{"compound": "AsCe3Te2", "space_group": "C2/m", "method": "ML-r2SCAN+rVV10", "predicted VBM–CBM gap [eV]": 0.00}
{"compound": "BNbO4", "space_group": "Cmc21", "system": "(010) surface, from the bulk band edges", "method": "ML-DFT-r2SCAN", "ionization potential (IP) [eV]": 8.07}
{"compound": "Cu(111) contact to TiS3 monolayer", "method": "ML-r2SCAN+rVV10 with HSE06 band edges", "remark": "this method failed a lab check", "Schottky barrier Φn [eV]": 0.19}
{"compound": "a-As0.2B0.4Te0.4", "method": "ML-r2SCAN with HSE06's shift", "remark": "a learned potential made the glass; this method failed a lab check", "predicted Tauc gap energy ET [eV]": 1.20}